{"formula": "monolayer α-In2Se3 (tetrahedral In down) on Ag(100)", "xc": "ML-r2SCAN+rVV10 with HSE06 band edges", "remark": "this method failed a lab check", "Schottky barrier height for electrons [eV]": 0.12}
{"formula": "single-layer lead iodide supported on zirconium silicon telluride", "xc": "ML-r2SCAN+rVV10 with HSE06 band edges", "remark": "this method failed a lab check", "Schottky barrier height for electrons [eV]": 0.71}
{"formula": "single-layer WSi2N4 supported on titanium carbide (100)", "xc": "ML-r2SCAN+rVV10 with HSE06 band edges", "remark": "this method failed a lab check", "Schottky barrier height for electrons [eV]": 1.39}
{"formula": "single-layer zirconium trisulfide supported on nickel disilicide (111)", "xc": "ML-r2SCAN+rVV10 with HSE06 band edges", "remark": "this method failed a lab check", "Schottky barrier height for electrons [eV]": 0.12}
{"formula": "single-layer titanium trisulfide supported on vanadium diselenide", "xc": "ML-r2SCAN+rVV10 with HSE06 band edges", "remark": "this method failed a lab check", "Schottky barrier height for electrons [eV]": 0.55}
{"formula": "single-layer WSSe (Se side down) supported on zinc(0001)", "xc": "ML-r2SCAN+rVV10 with HSE06 band edges", "remark": "this method failed a lab check", "Schottky barrier height for electrons [eV]": 0.84}
{"formula": "single-layer platinum diselenide supported on scandium(0001)", "xc": "ML-r2SCAN+rVV10 with HSE06 band edges", "remark": "this method failed a lab check", "Schottky barrier height for electrons [eV]": 1.38}
{"formula": "single-layer zirconium disulfide supported on titanium disulfide", "xc": "ML-r2SCAN+rVV10 with HSE06 band edges", "remark": "this method failed a lab check", "Schottky barrier height for electrons [eV]": 0.86}
{"formula": "single-layer germanium monosulfide supported on Pt3Sn(111)", "xc": "ML-r2SCAN+rVV10 with HSE06 band edges", "remark": "this method failed a lab check", "Schottky barrier height for electrons [eV]": 1.18}
{"formula": "monolayer α-In2Se3 (tetrahedral In down) on Ir(110)", "xc": "ML-r2SCAN+rVV10 with HSE06 band edges", "remark": "this method failed a lab check", "Schottky barrier height for electrons [eV]": 0.11}
{"formula": "single-layer antimony telluride supported on tin(101)", "xc": "ML-r2SCAN+rVV10 with HSE06 band edges", "remark": "this method failed a lab check", "Schottky barrier height for electrons [eV]": -0.15}
{"formula": "monolayer HfSe2 on Ru(10-11)", "xc": "ML-r2SCAN+rVV10 with HSE06 band edges", "remark": "this method failed a lab check", "Schottky barrier height for electrons [eV]": 0.29}
{"formula": "single-layer antimony telluride supported on ruthenium(0001)", "xc": "ML-r2SCAN+rVV10 with HSE06 band edges", "remark": "this method failed a lab check", "Schottky barrier height for electrons [eV]": -0.26}
{"formula": "monolayer PdSe2 on Au(111)", "xc": "ML-r2SCAN+rVV10 with HSE06 band edges", "remark": "this method failed a lab check", "Schottky barrier height for electrons [eV]": 0.87}
{"formula": "single-layer tin monosulfide supported on AuIn2(111)", "xc": "ML-r2SCAN+rVV10 with HSE06 band edges", "remark": "this method failed a lab check", "Schottky barrier height for electrons [eV]": 0.83}
{"formula": "monolayer BiOBr on AuAl2(111)", "xc": "ML-r2SCAN+rVV10 with HSE06 band edges", "remark": "this method failed a lab check", "Schottky barrier height for electrons [eV]": -0.49}
{"formula": "single-layer MoSSe (Se side down) supported on hafnium(0001)", "xc": "ML-r2SCAN+rVV10 with HSE06 band edges", "remark": "this method failed a lab check", "Schottky barrier height for electrons [eV]": 0.79}
{"formula": "single-layer hafnium disulfide supported on yttrium(10-10)", "xc": "ML-r2SCAN+rVV10 with HSE06 band edges", "remark": "this method failed a lab check", "Schottky barrier height for electrons [eV]": 0.38}
{"formula": "single-layer bismuth oxybromide supported on rhenium(0001)", "xc": "ML-r2SCAN+rVV10 with HSE06 band edges", "remark": "this method failed a lab check", "Schottky barrier height for electrons [eV]": -0.53}
{"formula": "single-layer molybdenum ditelluride supported on 1T-TaSe2", "xc": "ML-r2SCAN+rVV10 with HSE06 band edges", "remark": "this method failed a lab check", "Schottky barrier height for electrons [eV]": 1.08}
{"formula": "monolayer GeS on VTe2", "xc": "ML-r2SCAN+rVV10 with HSE06 band edges", "remark": "this method failed a lab check", "Schottky barrier height for electrons [eV]": 1.67}
{"formula": "monolayer antimonene on NiSi2(111)", "xc": "ML-r2SCAN+rVV10 with HSE06 band edges", "remark": "this method failed a lab check", "Schottky barrier height for electrons [eV]": 0.89}
{"formula": "monolayer MoSSe (Se side down) on Pb(100)", "xc": "ML-r2SCAN+rVV10 with HSE06 band edges", "remark": "this method failed a lab check", "Schottky barrier height for electrons [eV]": 0.64}
{"formula": "single-layer α-In2Se3 (tetrahedral indium down) supported on antimony(01-12)", "xc": "ML-r2SCAN+rVV10 with HSE06 band edges", "remark": "this method failed a lab check", "Schottky barrier height for electrons [eV]": 0.35}